crystalline Mo3NbN4 on amorphous HfO2 with 4.5 O/nm² between them
functional: ML-r2SCAN meta-GGA
remark: a learned potential made the glass; this method failed a lab check
eWF: 4.9 eV

a-HfO₂–PbTa interface
functional: ML-r2SCAN meta-GGA
remark: a learned potential made the glass; this method failed a lab check
eWF: 4.2 eV